# Predictions of a model fitted to DFT for real and hypothetical materials (not simulated directly)

* Sr3Bi2AsRu3O18 (P-1): ML-r2SCAN meta-GGA ε_ionic 16.7
* Ba3TeS2 (P-3m1): ML-r2SCAN meta-GGA ε_ionic 8.2
* SrPHO2 (P4/mmm): ML-r2SCAN and HSE06 ε_ionic 5.8
* CoAuO3 (P-1): ML-r2SCAN+U and HSE06 ε_ionic 3.13
* C4H4AgF4P2NbO (Cmce): ML-r2SCAN and r2SCAN+rVV10 ε_ionic 1.69
* AgSn2F6 (P-1): ML-r2SCAN+U+rVV10 and HSE06 ε_ionic 11.4
* InSn2F6 (P-1): ML-r2SCAN+U+rVV10 and HSE06 ε_ionic 14.8
* Cs3Ba2Ra2Nb3O13 (P-1): ML-r2SCAN+U ε_ionic 9.2